Learned estimates of DFT results for known or invented materials (not calculations)

| Formula | Symmetry | System | Functional | Remark | Result |
|---|---|---|---|---|---|
| PdSn4 deposited on ZnO (0001) | - | - | ML-r²SCAN with HSE06 band edges | this method failed a lab check | electron barrier -0.1 eV |
| InGaSb2–amorphous Al0.6Si0.4O0.38N0.88 interface | - | - | ML-r²SCAN with hybrid band edges | a learned potential made the glass; this method failed a lab check | electron barrier 2.8 eV |
| AgTaO3/K0.5Na0.5NbO3 on KTa0.5Sb0.5O3(001) | - | - | an ML model of a dielectric-dependent hybrid with spin–orbit coupling | this method failed a lab check | hole barrier from the first layer into the second 0.4 eV |
| orthorhombic CaMgO2 (calcium magnesium oxide) | Pmn21 | (110) facet, from the bulk band edges | ML-r²SCAN | - | ionization potential 4.6 eV |
| MoSSe monolayer (S side down) in contact with Ti (10-11) | - | - | ML-r²SCAN+rVV10 | - | unrelaxed work of separation 4.2 J/m² |
| monoclinic Cd2ZnI6 (cadmium zinc iodide) | Cm | - | ML-r²SCAN | - | predicted band gap 2.8 eV |
| Au (gold) | - | dilute Ca impurity | ML-r²SCAN | - | heat of solution from its element -2.1 eV |
| hexagonal Sr3TaN3 (strontium tantalum nitride) | P63/m | (11-21) facet | ML-r²SCAN | - | ionization potential 2.4 eV |
| orthorhombic CaBr2 (calcium bromide) | Pnnm | - | ML-r²SCAN+rVV10 | - | mean electron mass 0.9 electron masses |
| R-3c PrAlO3(11-20) on P4/nmm BaHfN2(001) | - | - | ML-r²SCAN+rVV10 with HSE06 band edges | 4f levels left out | valence offset (film less substrate) -4.2 eV |
| tetragonal Ga7TiO12 (gallium titanium oxide) | P4 | - | ML-r²SCAN | - | energy of formation -2.2 eV per atom |
| NbIr3 deposited on ZnTe (001) | - | - | ML-r²SCAN | - | interface energy 1.5 J/m² |
| AgMg (110) in contact with MgO (001) | - | - | ML-r²SCAN+rVV10 with HSE06 band edges | - | electron barrier 3.1 eV |
| junction between GaAs1−xSbx (x = 0.6875) and Al0.25Ga0.75As0.875Sb0.125 grown on AlAs(001) | - | - | ML-HSE06 with spin–orbit coupling | this method failed a lab check | hole barrier from the first layer into the second 0.8 eV |
| orthorhombic Ti-Ta-Mn compound Ti9Ta4Mn11 | Cmmm | - | ML-r²SCAN | - | plasma frequency 3.6 eV |
| Ni6SeSn | Pmm2 | - | ML-r²SCAN | - | energy of formation -0.1 eV per atom |
| cubic AlAs (110)/fcc Ag (111) junction | - | - | ML-r²SCAN+rVV10 | this method failed a lab check | work of separation 1.2 J/m² |
| trigonal HfS2 (hafnium disulfide) | P-3m1 | Cl_S defect | ML-r²SCAN+rVV10 with HSE06 band edges | further charges may be stable | transition level above valence band (+1/0) 1.8 eV |
| Be3SiB2 | I-42d | - | ML-GW (G0W0@r²SCAN) | - | predicted band gap 1.1 eV |
| tetragonal MnSrSbF (100) surface | P4/nmm | from the bulk band edges | ML-HSE | - | ionization potential 3.8 eV |
| triclinic Ba2BiIrO6 (barium bismuth iridium oxide) | P-1 | (100) facet | ML-r²SCAN | - | surface energy 0.6 J/m² |
| cubic Si (110)/cubic BaSnO3 (110) junction | - | - | ML-r²SCAN+rVV10 with HSE06 band edges | - | valence offset (film less substrate) 2.8 eV |
| C12H16N3O2 | C2/c | (110) surface | ML-r²SCAN | - | ionization potential 5.2 eV |
| orthorhombic Rb2CoF5 (rubidium cobalt fluoride) | Pmmm | - | ML-r²SCAN, quasi-harmonic to first order | - | mean linear thermal expansion at 300 K by r2SCAN 32 10⁻⁶/K |
| LaTe on GaN(000-1) | - | - | ML-r²SCAN with HSE06 band edges | this method failed a lab check | electron barrier 1.3 eV |
| cubic ScSb (100)/hexagonal AlN (0001)A junction, fit 3 | - | - | ML-r²SCAN+rVV10 | this method failed a lab check | work of separation 2.2 J/m² |
| Mn4CrNi2SbN2 | Cmcm | - | ML-r²SCAN | - | shear modulus 69 GPa |
| orthorhombic ZrSiGe (101) surface | Pnma | - | ML-r²SCAN | - | work function 4.4 eV |
| tetragonal Pd-Co compound Pd2Co3 | I4/mmm | - | ML-r²SCAN | - | bulk modulus 195 GPa |
| triclinic C9H3F5S2 | P-1 | - | ML-r²SCAN+rVV10 | - | mean electron mass 4 electron masses |
| MoRh3 deposited on InAlP2 (110) | - | - | ML-r²SCAN with HSE06 band edges | this method failed a lab check | electron barrier 1.1 eV |
| tetragonal ordered RaHf0.75Ti0.25O3 | P4/mmm | - | ML-r²SCAN | without LO-TO splitting | top optical phonon 757 cm⁻¹ |